Estimated by a model fitted to DFT

formula; functional; remark; interfacial work of separation [J m-2]
bcc Mo(110)/tetragonal Nb₅Si₃(101); ML-estimated r2SCAN+rVV10; -; 4.5
L10 NbIr(100)/orthorhombic Ca₃SiO(100); ML-estimated r2SCAN+rVV10; this method failed a lab check: work of separation; 2.5